Estimates from a network trained on simulations for real and hypothetical materials (not calculations).

Task: estimate the ML-r2SCAN+rVV10 result for LiO(10-12) [P6_3/mmc] with a FeS2(100) [Pa-3] overlayer (remark: this method failed a lab check).
Answer: interfacial work of separation 1.61 J/m²